Estimated by a model fitted to DFT

{"compound": "diamond cubic silicon", "space_group": "Fd-3m", "system": "Cr at an interstitial site next to Fe at an interstitial site", "method": "ML-HSE06 hybrid DFT", "complex binding energy (energy cost of separating the pair) for Cr_i[+1] + Fe_i[0] ⇌ (Cr_i–Fe_i)[+1] [eV]": 0.45}
{"compound": "tetragonal SrTiO3", "space_group": "I4/mcm", "system": "As on Sr's site next to N on O's site", "method": "surrogate HSE06 hybrid DFT", "complex binding energy (energy cost of separating the pair) for neutral defects [eV]": 1.93}
{"compound": "rutile germanium dioxide", "space_group": "P42/mnm", "system": "Ge-site Ba next to Ge-site Ga", "method": "ML-estimated HSE06 hybrid DFT", "complex binding energy (energy cost of separating the pair) for Ba_Ge[+2] + Ga_Ge[−1] ⇌ (Ba_Ge–Ga_Ge)[+1] [eV]": 1.12}
{"compound": "monoclinic hafnium oxide", "system": "Hf-site Mo next to a Hf self-interstitial", "method": "ML-estimated HSE06 hybrid DFT", "complex binding energy (energy cost of separating the pair) for neutral defects [eV]": 2.3}